{"formula": "monoclinic C₄H₆O₃S₂", "sg": "P2₁/c, no. 14", "xc": "ML-r²SCAN+rVV10", "hole mass [m_e]": 6}
{"formula": "triclinic Cs₅GeAs₃", "sg": "P1, no. 1", "xc": "ML-r²SCAN+rVV10", "hole mass [m_e]": 3.2}